Neural-network predictions for real and hypothetical materials (not simulated directly)

crystal; space group; functional; energy separation to the next valence band of the same spin [eV]
MnNi2Br2Cl6; C2/m, No. 12; ML-r2SCAN+U+rVV10; 0.030
K2ReCl6; Fm-3m; ML-r2SCAN+rVV10; 0.166
Rb3Gd(AsO4)2; P21/m; ML-r²SCAN; 0.001
La3GdO4Br4; P4mm, No. 99; ML-r²SCAN; 0.003
RbK2GdF6; C2/m, No. 12; ML-r²SCAN; 0.008
Ba2Mn(OH)6; P21/c, No. 14; ML-r2SCAN+U; 0.011
Sr11Os4O24; I41/a, No. 88; ML-r²SCAN; 0.002
Na6Ce2Br9Cl3; P63mc; ML-r2SCAN+U+rVV10; 0.000
RbBaNpS4; I4mm, No. 107; ML-r2SCAN+rVV10; 0.220
Zn2RuMoO6; P21/c; ML-r2SCAN+U; 0.010
KNaMn2H5F3; Pmmn, No. 59; ML-r2SCAN+U; 0.008
MgZnMo3O8; P63mc; ML-r²SCAN; 0.002
NaCa6MnW8O32; P1; ML-r2SCAN+U; 0.969
KFeSeAsCl5; P21/m; ML-r2SCAN+rVV10; 0.007
Co2InAlO6; P63/mcm, No. 193; ML-r2SCAN+U; 0.003
CaCoSnF6; P312; ML-r2SCAN+U; 0.379
Cs3LiCo2Cl8; P-3m1, No. 164; ML-r2SCAN+U+rVV10; 0.006
La3Re3BiAuO14; C2, No. 5; ML-r2SCAN+U; 0.137
AlTl3Cu3MoS6O27; Cmcm; ML-r²SCAN; 0.020
BaCuAs2O7; P21/c, No. 14; ML-r²SCAN; 0.000
Cu3MnFeO6; C2, No. 5; ML-r2SCAN+U; 0.050
Cu2HfF8; P-1, No. 2; ML-r²SCAN; 0.013
SrSmCuTe3Cl; P-1; ML-r²SCAN; 0.091
MnVO4F; P4/nmm, No. 129; ML-r2SCAN+U; 0.020
Gd2Mg2SbAsO2; P31c, No. 159; ML-r²SCAN; 0.003
Sr2ScUO6; Fm-3m, No. 225; ML-r2SCAN+U; 1.361
MgSr4Co2N4; P4/ncc; ML-r²SCAN; 0.002
Pt14H16CuN8O10; P-1, No. 2; ML-r2SCAN+rVV10; 0.239
LiEuV4O12; P21/c; ML-r²SCAN; 0.000
Ca3Co(SO3)4; I41/a, No. 88; ML-r2SCAN+U; 0.011
ZnHgNiF6; P-31c; ML-r2SCAN+U; 0.002
BaMoF6; P2/c, No. 13; ML-r2SCAN+U; 0.004